Estimates for ideal, clean interfaces

| crystal | functional | remark | work of separation [J/m²] |
|---|---|---|---|
| Li(110) (Im-3m) on Ir<sub>3</sub>Ge<sub>7</sub>(100) (Im-3m) | ML-r²SCAN+rVV10 | - | 2.23 |
| Al(100) (Fm-3m) on NdB<sub>3</sub>O<sub>6</sub>(10-1) (C2/c) | ML-r²SCAN+rVV10 | this method failed a lab check: work of separation | 0.49 |
| NiAl(110)/Mo-terminated cubic perovskite-structured SrMoO<sub>3</sub>(001) | ML-r²SCAN+rVV10 | this method has passed no lab check, and failed one on pairs that react | 1.87 |
| Mo<sub>2</sub>B(001) (I4/mcm) on AlAs(100) (F-43m) | ML-r²SCAN+rVV10 | this method failed a lab check: work of separation | 3.72 |
| NiSb(10-10) (P6<sub>3</sub>/mmc) on VRh<sub>3</sub>(110) (Pm-3m) | ML-r²SCAN+rVV10 | - | 4.25 |
| Ti<sub>3</sub>Al(0001) (P6<sub>3</sub>/mmc) on SrZnO<sub>2</sub>(100) (Pnma) | ML-r²SCAN+rVV10 | this method failed a lab check: work of separation | 2.36 |
| Pm-3m FeNi3(100) on Fd-3m C(110) | ML-r²SCAN+rVV10 | this method failed a lab check: work of separation | 4.69 |
| LaYO<sub>3</sub>(100) (Pnma) on PtP<sub>2</sub>(100) (Pa-3) | ML-r²SCAN+rVV10 | - | 1.53 |
| Pd<sub>3</sub>Te<sub>2</sub>(010) (Cmcm) on Ni(100) (Fm-3m) | ML-r²SCAN+rVV10 | - | 2.85 |
| SrPd<sub>5</sub>(10-10) (P6/mmm) on Hf(0001) (P6<sub>3</sub>/mmc) | ML-r²SCAN+rVV10 | - | 4.98 |
| P63/mmc MoSe2(0001) on P63/mmc Li3As(10-10) | ML-r²SCAN+rVV10 | - | 0.36 |
| Co<sub>2</sub>FeAl(110) (Fm-3m) on Sb<sub>2</sub>Se<sub>3</sub>(101) (Pnma) | ML-r²SCAN+rVV10 | this method failed a lab check: work of separation | 2 |